Crystal	Symmetry	System	Method	VBM depth below vacuum [eV]
orthorhombic C10H9ClN2O6	Pmn21, orthorhombic	(0 0 1) surface	ML-r2SCAN+rVV10	6.27
monoclinic Ba3La2GeSe4	Cm, monoclinic	(0 1 0) surface	ML-r2SCAN	3.15
triclinic MgBrF5	P-1, triclinic	(1 0 -1) surface	ML-r2SCAN	8.27
hexagonal YAuO2	P63/mmc, hexagonal	(10-10) surface	ML-r2SCAN	5.32